## Pb(111) in contact with LaAlO₃(101̄0)
ML-r2SCAN+rVV10 with HSE06 band edges results
electron barrier: 1.59 eV

## Bi(0001) in contact with YF₃(001)
ML-r2SCAN+rVV10 with HSE06 band edges results
electron barrier: 4.44 eV